Estimates, from a fitted model

For each compound: ML-estimated static relative permittivity; ML-estimated formation enthalpy [eV/atom]; ML-estimated thermal conductivity [W m⁻¹ K⁻¹]
NbTiDyO6: 27.0, -3.36, 2.21
Pr2Mo4O15: 10.7, -2.49, 1.85
MgCa2Ge2O7: 12.8, -2.73, 2.35
TbH2FO2: 11.3, -2.66, 2.03
Nb1.26O15Sr5Ta2.74: 33.8, -3.30, 1.47
Ba2Sm0.05Tb0.95NbCe0.018O6.04: 41.6, -3.41, 2.31
Bi2V2Er2O11: 21.8, -2.59, 1.92
TeIF: 13.6, -0.87, 0.97
BiEu0.96Ni0.04O3: 25.9, -2.40, 2.26
CoFeO3: 17.9, -1.52, 11.1
Si3O3N2: 5.8, -2.29, 24.0
Ag3PSe3: 15.8, -0.15, 0.313
As3BiO9: 15.5, -1.38, 2.44
Ba0.37Ca0.63ZrO3: 42.8, -3.68, 3.31
GdTiSbO6: 20.1, -2.87, 4.54
PbS0.96Se0.04: 223, -0.50, 1.69